Within ML-DFT (r2SCAN), InCu3La4 (space group Pmm2, no. 25) is found to have a solar energy absorption of an opaque layer of 39.2 %.
Within ML-DFT (r2SCAN), Au3TcGaTl5Mg2 (space group Cmcm, no. 63) is found to have a spectral extent of optical hyperbolicity of 0.000 eV.
Al2PtMgSi (space group I4mm, no. 107) was studied in ML-DFT (r2SCAN), where its spectral extent of optical hyperbolicity equals 0.000 eV.
Cd2FeAlSe2S2 (space group C2) was studied in ML-r2SCAN shifted to the HSE06 gap, where its threshold energy for direct absorption of 10 per micrometer equals 2.65 eV.
Within ML-DFT (r2SCAN), the In5CsS8(20-1) surface (space group C2/m, no. 12) is found to have a predicted surface bandgap Eg of 1.49 eV.
Pd(111) on B-ended ScB2(11−21) (aluminium diboride structure) was studied in ML-r2SCAN+rVV10, where its interlayer distance at the interface equals 1.50 Å.
Within ML-DFT (r2SCAN), CuCoZnGeS4 (space group Cc, no. 9) is found to have a volume per atom of 18.7 Å3/atom.
Within ML-DFT (r2SCAN), Pd3Mg2Co3 (space group P63/mcm, no. 193) is found to have a colour parameter L* of 82.3.
Al2MgSe4 (space group I-4, no. 82) (calculated at 300 K) was studied in ML-DFT (r2SCAN), where its lattice thermal conductivity κL equals 7.7 W/m·K.
Within ML-DFT (r2SCAN), Bi2RhSr (space group Immm, no. 71) is found to have an imaginary part of the interband dielectric function at 0.75 eV of 31.7.
Within ML-HSE06+D3, LaAl3N4 (space group I-42m) is found to have a volume per atom of 11.9 Å3/atom.
LiMgAlTeO6 (space group R3) was studied in ML-DFT (r2SCAN), where its ρ equals 4.84 g/cm³.
the Si1−xGex (x = 0.1875)/Ge1−xSnx (x = 0.125) heterojunction, (001) orientation, at the in-plane lattice constant of Si was studied in ML-HSE06 + spin-orbit coupling, where its predicted Eg(second layer) equals 0.185 eV.
CrBaS3 (space group Cc, no. 9) (calculated at 300 K) was studied in ML-DFT (r2SCAN), where its lattice thermal conductivity κL equals 0.96 W/m·K.
Within ML-DFT (r2SCAN), Sc4CN (space group C2/m, no. 12) is found to have a ρ0λ along the best axis of 17.1 ×10⁻¹⁶ Ω m².
Within ML-r2SCAN+rVV10, MgGe2Te3 (space group Immm) is found to have an E_CB2 − E_CB1 of 0.24 eV.